Q: What does ML-DD-RSH-CAM give for interstitial vanadium in GaVO4 in P42/mmc (remark: further charges may be stable)?
A: The donor level (0/+) above Ev is 3.86 eV.